All results below come from a machine-learned surrogate that estimates what the named method would give; none is a calculation or measurement. Some random noise has been added.

Next is the interface between In(101) and B-terminated aluminium diboride-type MgB2(0001) containing F impurities at 4.1e14 cm⁻² (remark: not checked against measurements), where ML-predicted r2SCAN puts the work of separation at 1.43 J/m2.
With ML-predicted HSE06, the neutral-pair binding energy for Ti occupying one Te site next to substitutional Bi on the Mo site in MoTe2 monolayer is 1.1 eV.
Property: interface segregation energy (lowest-energy interface site minus semiconductor bulk site); system: substitutional Be at an interface site in the Y5Sn3/Si(100) stack (remark: an idealized interface); ML-predicted r2SCAN value: -2.0 eV.
For an interface holding 14.0 atoms of B per square nanometre between Sn(100) and tugarinovite-type MoO2(010) (remark: this method has passed no lab check, and failed one on pairs that react), the ML-predicted r2SCAN+rVV10 film-substrate work of separation (including relaxation, with the impurity remaining on the surface where it is more stable) is about 1.2 J/m2.
Estimated relaxed separation energy per unit area for the Ru(0001)/B-terminated aluminium diboride-type ZrB2(0001) stack with 7.7e14 atoms/cm² of Ti between the layers (remark: this method has passed no lab check, and failed one on pairs that react) (ML-predicted r2SCAN+rVV10): about 5.0 J/m2.
If you need the work of adhesion (energy per area to part the interface into relaxed surfaces, leaving the impurity where the energy is lower) for the CuAu(101)-on-CrB-type TaB(111) interface carrying N at 0.88 monolayer coverage (remark: not checked against measurements), ML-predicted r2SCAN gives about 0.54 J/m2.
The value we adopt for the ML-predicted HSE06 E<sub>b</sub> (neutral pair from neutral constituents, energy cost of separating the pair) of Zn on Ge's site next to interstitial Ti in diamond-cubic Ge (Fd-3m) is 1.88 eV.
ML-predicted HSE06 predicts the Eb (> 0 is attractive) for neutral defects for Ni on Si's site next to interstitial Fe in ZrSiO4 (I41/amd) to be about 5.7 eV.
With exchange and correlation described by ML-predicted HSE06, the binding energy of the complex (neutral pair from neutral constituents, positive means attraction) for the Zn_{i}-Cr_{Si} associate in elemental silicon (Si) is 3.4 eV.
Next is interstitial Zr at the boundary between Si3Ge(001) and a film of Al0.5Ca0.5O0.91N0.23 (remark: an idealized interface; a learned potential made the glass), where ML-predicted r2SCAN puts the bulk-to-interface transfer energy (dopant energy at the best interface site minus that in the semiconductor) at about -0.76 eV.
System: a tellurium atom occupying an oxygen lattice site neighboring a chlorine atom occupying an oxygen lattice site (TeO–ClO) in alpha-Al2O3; functional: ML-predicted HSE06; binding energy (positive if they attract) (between neutral defects): 0.12 eV.
Checked the ML-predicted HSE06 complex binding energy (> 0 is attractive) for neutral defects for substitutional S on the Te site adjacent to substitutional N on the Te site in zinc-blende cadmium telluride (F-43m, No. 216) and got 0.48 eV.
